## tetragonal Ti6Ga4Ru8RhS in P-4m2
ML-DFT (r2SCAN) results
figure of merit ρ_0λ: 24 ×10⁻¹⁶ Ω m²

## ScPdAl2Ge in I4mm
ML-DFT (r2SCAN) results
figure of merit ρ_0λ: 22 ×10⁻¹⁶ Ω m²

## tetragonal SrNi2AlSi in P4/nmm
ML-DFT (r2SCAN) results
figure of merit ρ_0λ: 11 ×10⁻¹⁶ Ω m²

## orthorhombic La2Er2ZrSc2RuO2 in Aea2
ML-DFT (r2SCAN) results
figure of merit ρ_0λ: 23 ×10⁻¹⁶ Ω m²